# Properties predicted by machine learning (not calculations)

Crystal & Symmetry & Theory & Result \\
\hline
orthorhombic V3N5 & Cmcm, #63 & ML-r2SCAN & energy separation between the two highest valence bands 0.18 eV \\
trigonal MgSc29ZnNi14Pt22 & P-3m1, #164 & ML-r2SCAN & absorptive part of the interband relative permittivity at 2 eV 13 \\
trigonal Ca2Bi2Te5 & P-3m1, #164 & ML-r²SCAN+rVV10 & formation energy with SOC -0.9 eV/atom \\
monoclinic VAs2O7 & C2/c, #15 & ML-r²SCAN+U & paramagnetic Curie temperature θp -7 K \\